# Neural-network predictions for real and hypothetical materials (not simulated directly)

[ML-r2SCAN+rVV10 shifted to the HSE06 gap] monoclinic C3H18ClLaNS13P3 (space group Cc): predicted onset above band gap = 0.07 eV